Values estimated by a neural network for materials that may not exist (not first-principles results):

- FrCs2Na3Ag6Po6 in P-3m1: ML-r²SCAN and r²SCAN+rVV10 static k value 13
- Cs6PbF8 in R-3: ML-PBE0 static k value 10
- RbMg4(PO4)3 in Pnnm: ML-r²SCAN static k value 6.4
- PdSc2O4 in Pbcn: ML-r²SCAN and r²SCAN+rVV10 static k value 17
- silicon sesquitelluride in R-3: ML-HSE static k value 8
- Na2SnGeP2 in I41/acd: ML-r²SCAN and r²SCAN+rVV10 static k value 14
- TiZnO(SeO4) in C2/c: ML-r²SCAN+U and HSE06 static k value 30
- KAg3S2 in C2/m: ML-r²SCAN static k value 15